Neural-network predictions.

According to ML-r2SCAN+rVV10 with HSE06 band edges, a HgI2(001) [P4_2/nmc]/TeO3(0001) [R-3c] stack has a hole barrier from HgI2 into TeO3 of 2.31 eV.
According to ML-r2SCAN+rVV10, La6Ag6Bi4Te6SeS [P2/m, no. 10] has an intraband plasma frequency of 2.36 eV.
At the ML model of a dielectric-dependent hybrid + spin-orbit coupling level, the SrTiO3/PbSnO3 interface grown on Sr0.5Pb0.5SnO3(001) (remark: this method failed a lab check) shows a hole barrier from SrTiO3 into PbSnO3 of -0.17 eV.
At the ML-r2SCAN meta-GGA level, RbScO2(20-25) surface [R-3m, no. 166] shows an IP of 3.11 eV.
According to ML-r2SCAN meta-GGA, a neutral Va(N) center in Ti2ZrN [P6_3/mmc, no. 194] (N-rich chemical potentials) has a formation enthalpy of 4.64 eV.
According to ML-r2SCAN meta-GGA, MnNb15Ru2Se5O37 [C2/m, no. 12] has a predicted energy band gap of 0.00 eV.
At the ML-r2SCAN with HSE06 band edges level, an Y(i) center in InY3O6 [C2, no. 5] (remark: further charges may be stable) shows an acceptor ionization energy (0/-) of 4.20 eV.
At the ML-r2SCAN meta-GGA level, the (10-2) surface of Sc4Cu2In5 [P2/m] shows a specific surface energy of 1.16 J m⁻².